Rough figures, taken from calculations and perturbed at random

A pair made of a N atom occupying an O lattice site and a W atom occupying a Hf lattice site in ordered Hf0.5Zr0.5O2 in Pc (ordered alloy phase) was studied in approximate HSE06 hybrid DFT (remark: N_O–W_Hf(+5) may not be converged; a level of N_O–W_Hf may be missing), where its transition level ε(3+/5+) measured from the VBM equals 1.56 eV.
Within approximate HSE06 hybrid DFT, a pair made of P at a substitutional site and P at a substitutional site in diamond cubic Si in Fd-3m is found to have an association energy (neutral defects, positive if bound) of 0.39 eV.
Within approximate HSE06 hybrid DFT, Mg on Si's site next to a vacancy of Si in 4H-SiC in P63mc (remark: Mg_Si–v_Si(-1) can rearrange into a lower defect; the host may rearrange around Mg_Si–v_Si(-1); Mg_Si–v_Si(-2) can rearrange into a lower defect; Mg_Si–v_Si can rearrange into a lower defect) is found to have a transition level ε(2-/1-) measured down from the CBM of 2 eV.
A pair made of a C atom occupying an O lattice site and an interstitial F atom in baddeleyite-type HfO2 was studied in approximate HSE06 hybrid DFT (remark: the host may rearrange around C_O–F_i(-1); C_O–F_i can rearrange into a lower defect), where its transition level ε(3-/1-) measured from the VBM equals 3.61 eV.